glassy Sr36Te7Se57
functional: ML-r2SCAN+rVV10
remark: a learned potential made the glass
elastic modulus (E): 30.9 GPa

glassy 43.9Y2O3–43Al2O3–13.1ZrO2 (mol%)
functional: ML-r2SCAN+rVV10
remark: a learned potential made the glass
elastic modulus (E): 124 GPa

glassy Zr0.61La0.39O0.23N1.05
functional: ML-r2SCAN+rVV10
remark: a learned potential made the glass
elastic modulus (E): 106 GPa

glassy 34.6Ta2O5–22.8Al2O3–42.5TiO2 (mol%)
functional: ML-r2SCAN+rVV10
remark: a learned potential made the glass
elastic modulus (E): 108 GPa

glassy Sb21Te73Se6
functional: ML-r2SCAN+rVV10
remark: a learned potential made the glass
elastic modulus (E): 20.4 GPa

glassy N19C45Si26H10 (2.848 g/cm3)
functional: ML-r2SCAN+rVV10
remark: a learned potential made the glass
elastic modulus (E): 280 GPa

amorphous In53Si43Sn4 oxide
functional: ML-r2SCAN+rVV10
remark: a learned potential made the glass
elastic modulus (E): 88 GPa

glassy 65TeO2–35HfO2 (mol%)
functional: ML-r2SCAN+rVV10
remark: a learned potential made the glass
elastic modulus (E): 60 GPa

amorphous La71Mo29 oxide
functional: ML-r2SCAN+rVV10
remark: a learned potential made the glass
elastic modulus (E): 69 GPa

non-crystalline Mo72Al21W7
functional: ML-DFT-r2SCAN
remark: a learned potential made the glass; the modulus is about 15% above a fully relaxed glass's
elastic modulus (E): 176 GPa

glassy 89SiO2–11SnO2 (mol%)
functional: ML-r2SCAN+rVV10
remark: a learned potential made the glass
elastic modulus (E): 67 GPa

glassy Ge68B17Ta15
functional: ML-DFT-r2SCAN
remark: a learned potential made the glass; the modulus is about 15% above a fully relaxed glass's
elastic modulus (E): 97 GPa

non-crystalline Y64Ta27Si9
functional: ML-DFT-r2SCAN
remark: a learned potential made the glass; the modulus is about 15% above a fully relaxed glass's
elastic modulus (E): 55 GPa

glassy 55.6HfO2–17.2P2O5–15.2Al2O3–11.9ZrO2 (mol%)
functional: ML-r2SCAN+rVV10
remark: a learned potential made the glass
elastic modulus (E): 106 GPa

amorphous Al71Ta22Nb7 oxide
functional: ML-r2SCAN+rVV10
remark: a learned potential made the glass
elastic modulus (E): 135 GPa

amorphous N64Si36 at 2.775 g/cm³
functional: ML-r2SCAN+rVV10
remark: a learned potential made the glass
elastic modulus (E): 232 GPa

amorphous B98Ta2 oxide
functional: ML-r2SCAN+rVV10
remark: a learned potential made the glass
elastic modulus (E): 33.2 GPa

glassy W78N14Ni8
functional: ML-DFT-r2SCAN
remark: a learned potential made the glass; the modulus is about 15% above a fully relaxed glass's
elastic modulus (E): 227 GPa

glassy Ti0.65Mg0.19Sr0.16O1.506N0.096
functional: ML-r2SCAN+rVV10
remark: a learned potential made the glass
elastic modulus (E): 108 GPa

glassy 76.5ZnO–21.4SiO2–2In2O3 (mol%)
functional: ML-r2SCAN+rVV10
remark: a learned potential made the glass
elastic modulus (E): 86 GPa

non-crystalline Ta49Zr26B12Si13
functional: ML-DFT-r2SCAN
remark: a learned potential made the glass; the modulus is about 15% above a fully relaxed glass's
elastic modulus (E): 146 GPa

glassy Zr60N13P27
functional: ML-DFT-r2SCAN
remark: a learned potential made the glass; the modulus is about 15% above a fully relaxed glass's
elastic modulus (E): 146 GPa

glassy 95.3SiO2–2.1P2O5–2.6B2O3 (mol%)
functional: ML-r2SCAN+rVV10
remark: a learned potential made the glass
elastic modulus (E): 63 GPa

glassy 55La2O3–33Al2O3–12P2O5 (mol%)
functional: ML-r2SCAN+rVV10
remark: a learned potential made the glass
elastic modulus (E): 82 GPa

glassy Ga0.56Si0.44O0.738N0.655
functional: ML-r2SCAN+rVV10
remark: a learned potential made the glass
elastic modulus (E): 138 GPa

glassy 63.8SiO2–22.7Nb2O5–13.5CaO (mol%)
functional: ML-r2SCAN+rVV10
remark: a learned potential made the glass
elastic modulus (E): 61 GPa

glassy 32.5Al2O3–51.7SiO2–15.9GeO2 (mol%)
functional: ML-r2SCAN+rVV10
remark: a learned potential made the glass
elastic modulus (E): 91 GPa

glassy Y0.45Hf0.28Al0.27O0.753N0.591
functional: ML-r2SCAN+rVV10
remark: a learned potential made the glass
elastic modulus (E): 130 GPa

glassy La0.35Zr0.35Si0.3O1.195N0.42
functional: ML-r2SCAN+rVV10
remark: a learned potential made the glass
elastic modulus (E): 102 GPa

amorphous Fe46W31B23
functional: ML-DFT-r2SCAN
remark: a learned potential made the glass; the modulus is about 15% above a fully relaxed glass's
elastic modulus (E): 209 GPa

amorphous Ge39Si25Se36
functional: ML-r2SCAN+rVV10
remark: a learned potential made the glass
elastic modulus (E): 49.8 GPa

amorphous W41Ti38Zn13Ga8 oxide
functional: ML-r2SCAN+rVV10
remark: a learned potential made the glass
elastic modulus (E): 61 GPa